Surrogate-model predictions for possibly hypothetical materials:

According to ML-r2SCAN, monoclinic Y$_{3}$GaIn$_{3}$ (C2/m) has a B/G ratio of 1.77.